β-(InxGa1−x)2O3 (x = 0.125)/β-(AlxGa1−x)2O3 (x = 0.75) heterojunction (substrate: β-Al1.25In0.25Ga0.5O3(−201))
functional: an ML model of a dielectric-dependent hybrid + SOC
remark: this method failed a lab check
hole barrier from the first layer into the second: 0.6 eV